A fitted model's guesses for possibly hypothetical materials (not first-principles results):

Compound, Functional, Specific interface energy γ_i [J m⁻²]
RhGa/AlGaN2(10-10) metal-semiconductor junction, ML-r2SCAN meta-GGA, 1.92
ScNiGa2 on AlN(0001), ML-r2SCAN meta-GGA, 1.64
ScNiSi/InAs(110) metal-semiconductor junction, ML-r2SCAN meta-GGA, 0.38
NbSn2/Cd2SeTe(001) metal-semiconductor junction, ML-r2SCAN meta-GGA, 0.69
Os/α-Ga2O3(0001) metal-semiconductor junction, ML-r2SCAN meta-GGA, 3.20
Nb3Pt/ZnS(001) metal-semiconductor junction, ML-r2SCAN meta-GGA, 0.68
Ti3Au on AlGaN2(0001), ML-r2SCAN meta-GGA, -0.60
Ta3Sn on AlGaN2(000-1), ML-r2SCAN meta-GGA, 0.40
MoB/GaAs(110) metal-semiconductor junction, ML-r2SCAN meta-GGA, 1.86
Ir/InGaAs2(001) metal-semiconductor junction, ML-r2SCAN meta-GGA, 1.05
V3B2/BAs(001) metal-semiconductor junction, ML-r2SCAN meta-GGA, 1.85
"Co/Si(001) metal-semiconductor junction, with Al segregated at the interface", ML-r2SCAN meta-GGA, 0.69
ZrCr2/c-BN(110) metal-semiconductor junction, ML-r2SCAN meta-GGA, 2.87
V2C/AlAs(110) metal-semiconductor junction, ML-r2SCAN meta-GGA, 1.74
Au5Sn/BP(110) metal-semiconductor junction, ML-r2SCAN meta-GGA, 1.31
Ti3Pt5/H-terminated diamond(111) metal-semiconductor junction, ML-r2SCAN meta-GGA, 0.93
TiP on AlSb(001), ML-r2SCAN meta-GGA, 1.36
Au2Bi/GaAs(001) metal-semiconductor junction, ML-r2SCAN meta-GGA, 0.50
NbRh/AlN(000-1) metal-semiconductor junction, ML-r2SCAN meta-GGA, 1.99
Hf2Pd/O-terminated diamond(001) metal-semiconductor junction, ML-r2SCAN meta-GGA, -5.57
NbCrN/4H-SiC(000-1) metal-semiconductor junction, ML-r2SCAN meta-GGA, 0.49
PtGe on Ga2AsP(001), ML-r2SCAN meta-GGA, 0.76
SrGe on 3C-SiC(001), ML-r2SCAN meta-GGA, 1.70
Ag/6H-SiC(000-1) metal-semiconductor junction, ML-r2SCAN meta-GGA, 2.08